{"formula": "NbRuO4", "sg": "No. 17", "xc": "ML-r2SCAN", "average linear thermal expansion coefficient at room temperature [×10⁻⁶ K⁻¹]": 4.0}
{"formula": "LiClO4·3H2O", "sg": "No. 186", "xc": "ML-r2SCAN+rVV10", "G-modulus [GPa]": 13.0}